These calculated values have been blurred a little, so none is exact

Compound  Space group  System  Functional  Remark  Result
germanium  -  substitutional B on the Ge site immediately neighbouring a vacancy on the Ge sublattice  approximate HSE06  -  location of ε(-1/-2) above the valence band edge 1.46 eV
GeO2  P42/mnm  interstitial Ti diffusion, rutile, charge +2  approximate r2SCAN  At the highest saddle the closed shell isn't the lowest electronic state  migration barrier (along [0 0 1]) 1.55 eV